Estimates for ideal, clean interfaces

Calculations on Fm-3m TaN(100) on Im-3m Fe(100) with ML-predicted r2SCAN+rVV10 yield a work of separation W$_{sep}$ of 2.88 J/m^2. With ML-predicted r2SCAN+rVV10, we obtain for Sb(0001) on WO2(100) (tugarinovite structure) (remark: this method has passed no lab check, and failed one on pairs that react) a work of separation W$_{sep}$ of 0.72 J/m^2. Calculations on the interface between La(111) and TiO$_2$(001) (brookite type) with ML-predicted r2SCAN+rVV10 (remark: this method failed a lab check: a work of adhesion's change between two substrates) yield a work of separation W$_{sep}$ of 2.14 J/m^2. Calculations on Na(100) deposited on VTc(110) with ML-predicted r2SCAN+rVV10 yield a work of separation W$_{sep}$ of 1.25 J/m^2. Calculations on the interface between Ta(110) and SiO$_2$(110) (rutile type) with ML-predicted r2SCAN+rVV10 (remark: this method failed a lab check: a work of adhesion's change between two substrates) yield a work of separation W$_{sep}$ of 1.72 J/m^2. Calculations on Cmcm YGe3(021) on R-3m Th3N4(01-15) with ML-predicted r2SCAN+rVV10 (remark: this method failed a lab check: work of separation) yield a work of separation W$_{sep}$ of 1.45 J/m^2. With ML-predicted r2SCAN+rVV10, we obtain for tetragonal MoO$_2$(100) deposited on AgInO$_2$(01$\bar{1}$2) (remark: this method failed a lab check: work of separation) a work of separation W$_{sep}$ of 0.92 J/m^2. With ML-predicted r2SCAN+rVV10, we obtain for the interface between La(111) and β-YF3-structured YF$_3$(111) (remark: this method failed a lab check: a work of adhesion's change between two substrates) a work of separation W$_{sep}$ of 1.01 J/m^2. With ML-predicted r2SCAN+rVV10, we obtain for Hf$_2$Si(001) deposited on ZnF$_2$(100) (remark: this method failed a lab check: work of separation) a work of separation W$_{sep}$ of 2.74 J/m^2. With ML-predicted r2SCAN+rVV10, we obtain for I4/mcm CoSn2(101) on Fm-3m TbTe(100) a work of separation W$_{sep}$ of 1.02 J/m^2. With ML-predicted r2SCAN+rVV10, we obtain for P4/mmm MnPt(001) on P6/mmm TaB2(10-11) a work of separation W$_{sep}$ of 3.72 J/m^2. Calculations on Fm-3m NiSi2(110) on Fm-3m LaMg3(110) with ML-predicted r2SCAN+rVV10 yield a work of separation W$_{sep}$ of 2.48 J/m^2. Calculations on P6422 TaSi2(0001) on P63/mmc Li3P(0001) with ML-predicted r2SCAN+rVV10 (remark: this method failed a lab check: work of separation) yield a work of separation W$_{sep}$ of 1.07 J/m^2. With ML-predicted r2SCAN+rVV10, we obtain for the interface between Ag(001) and rock salt-structured KBr(110) (remark: this method failed a lab check: a work of adhesion's change between two substrates) a work of separation W$_{sep}$ of 0.43 J/m^2. Calculations on Fm-3m Co2MnSi(110) on Fm-3m VN(100) with ML-predicted r2SCAN+rVV10 yield a work of separation W$_{sep}$ of 2.44 J/m^2. Calculations on Pa(101) deposited on YCu$_5$(10$\bar{1}$0) with ML-predicted r2SCAN+rVV10 yield a work of separation W$_{sep}$ of 3.68 J/m^2. With ML-predicted r2SCAN+rVV10, we obtain for CsICl$_2$(10$\bar{1}$1) deposited on CuInSe$_2$(101) a work of separation W$_{sep}$ of 0.65 J/m^2. With ML-predicted r2SCAN+rVV10, we obtain for Fm-3m Co2MnSi(110) on Fm-3m Rh(100) a work of separation W$_{sep}$ of 4.81 J/m^2. With ML-predicted r2SCAN+rVV10, we obtain for Pm-3n Cr3Si(110) on P3121 IrGe4(0001) a work of separation W$_{sep}$ of 4.42 J/m^2. With ML-predicted r2SCAN+rVV10, we obtain for NbC(100) deposited on Pd$_2$B(010) a work of separation W$_{sep}$ of 2.15 J/m^2. With ML-predicted r2SCAN+rVV10, we obtain for the interface between Ag(111) and X1 oxyorthosilicate-structured La$_2$SiO$_5$(100) (remark: this method failed a lab check: a work of adhesion's change between two substrates) a work of separation W$_{sep}$ of 0.75 J/m^2. Calculations on CuAl(10$\bar{1}$) deposited on SrMg$_2$Bi$_2$(0001) with ML-predicted r2SCAN+rVV10 (remark: this method failed a lab check: work of separation) yield a work of separation W$_{sep}$ of 1.52 J/m^2. Calculations on P4/mbm Ta3B2(110) on R-3m RbErO2(0001) with ML-predicted r2SCAN+rVV10 (remark: this method failed a lab check: work of separation) yield a work of separation W$_{sep}$ of 0.53 J/m^2. With ML-predicted r2SCAN+rVV10, we obtain for NaLuS$_2$(0001) deposited on Bi$_2$GeTe$_4$(0001) a work of separation W$_{sep}$ of 0.37 J/m^2. Calculations on Fm-3m Ir(100) on Cmc21 Rb2S3(110) with ML-predicted r2SCAN+rVV10 (remark: this method failed a lab check: work of separation) yield a work of separation W$_{sep}$ of 1.65 J/m^2. With ML-predicted r2SCAN+rVV10, we obtain for Si(100) deposited on Ga$_2$AsP(100) [zincblende (110)] a work of separation W$_{sep}$ of 1.74 J/m^2. Calculations on R-3m RbSmO2(0001) on Pmmm KAuO2(011) with ML-predicted r2SCAN+rVV10 yield a work of separation W$_{sep}$ of 0.43 J/m^2. Calculations on Pm-3m YbIn(111) on R3m ZrCl2(0001) with ML-predicted r2SCAN+rVV10 (remark: this method failed a lab check: work of separation) yield a work of separation W$_{sep}$ of 0.42 J/m^2. With ML-predicted r2SCAN+rVV10, we obtain for hexagonal NbN(10$\bar{1}$2) deposited on TaB$_2$(10$\bar{1}$1) a work of separation W$_{sep}$ of 3.61 J/m^2. Calculations on Ti$_2$AlN(0001) deposited on NiB(110) with ML-predicted r2SCAN+rVV10 yield a work of separation W$_{sep}$ of 4.95 J/m^2. Calculations on Pd$_4$S(001) deposited on Sr$_2$Sn(100) with ML-predicted r2SCAN+rVV10 (remark: this method failed a lab check: work of separation) yield a work of separation W$_{sep}$ of 2.77 J/m^2. Calculations on ScPd$_3$(100) deposited on CaF$_2$(111) with ML-predicted r2SCAN+rVV10 (remark: this method failed a lab check: work of separation) yield a work of separation W$_{sep}$ of 0.75 J/m^2.